Machine-learning estimates, not calculations

Compound	Functional	Remark	Work of separation [J m-2]
tantalum monoboride (111)–CuPd(110) interface	ML-r2SCAN+rVV10	this method has passed no lab check, and failed one on pairs that react	4.07
cubic cobalt monosilicide (110) on top of cubic sodium(110)	ML-r2SCAN+rVV10	-	1.52
monoclinic tantalum triselenide (001) on top of trigonal zirconium ditelluride (0001)	ML-r2SCAN+rVV10	-	0.28
zinc metatitanate (0001)–scandium(0001) interface	ML-r2SCAN+rVV10	this method failed a lab check: a work of adhesion's change between two substrates	3.6
cubic niobium(110) on top of orthorhombic platinum dioxide (010)	ML-r2SCAN+rVV10	this method failed a lab check: work of separation	5.46
cubic gallium nitride (100) on top of cubic potassium chloride (100)	ML-r2SCAN+rVV10	-	1.07
cubic ZrRh$_{3}$(111) on top of hexagonal molybdenum diselenide (0001)	ML-r2SCAN+rVV10	this method failed a lab check: work of separation	1.8
Cmcm HfSi2(010) on Fm-3m Au(100)	ML-r2SCAN+rVV10	-	2.99
hexagonal yttrium disilicide (11$\bar{2}$0) on top of cubic rubidium hexachlorostannate (111)	ML-r2SCAN+rVV10	this method failed a lab check: work of separation	0.56
Pm-3m HoMg(110) on R-3m YOF(0001)	ML-r2SCAN+rVV10	this method failed a lab check: work of separation	0.71
tetragonal Ti$_{5}$Si$_{4}$(101) on top of cubic niobium(100)	ML-r2SCAN+rVV10	-	4.47
zinc fluoride (110)–rhodium(111) interface	ML-r2SCAN+rVV10	this method failed a lab check: a work of adhesion's change between two substrates	0.77
cubic palladium diantimonide (100) on top of cubic potassium bromide (100)	ML-r2SCAN+rVV10	this method failed a lab check: work of separation	0.26
cubic holmium monotelluride (100) on top of cubic potassium(100)	ML-r2SCAN+rVV10	-	0.41
tetragonal manganese aluminum (001) on top of trigonal tantalum hemicarbide (01$\bar{1}$1)	ML-r2SCAN+rVV10	-	3.95
cubic BaMoO$_{3}$(100) on top of rhombohedral B$_{13}$C$_{2}$(0001)	ML-r2SCAN+rVV10	-	3.05
cubic calcium(111) on top of cubic Ti$_{3}$AlN(100)	ML-r2SCAN+rVV10	-	1.52
tetragonal pentatantalum trisilicide (110) on top of tetragonal RuIn$_{3}$(101)	ML-r2SCAN+rVV10	this method failed a lab check: work of separation	3.49
tetragonal AgYTe$_{2}$(100) on top of hexagonal magnesium telluride (10$\bar{1}$0)	ML-r2SCAN+rVV10	-	0.5
cubic neodymium hexaboride (111) on top of cubic lithium(111)	ML-r2SCAN+rVV10	-	1.54
orthorhombic chromium tetraboride (001) on top of cubic iridium(110)	ML-r2SCAN+rVV10	-	4.87
Sn-terminated strontium stannate (010)–zirconium(0001) interface	ML-r2SCAN+rVV10	this method failed a lab check: a work of adhesion's change between two substrates	5.32
cubic Ti$_{3}$AlN(110) on top of cubic thorium monoselenide (100)	ML-r2SCAN+rVV10	-	2.24
I4/mmm MoSi2(101) on Fm-3m Pt(111)	ML-r2SCAN+rVV10	-	4.56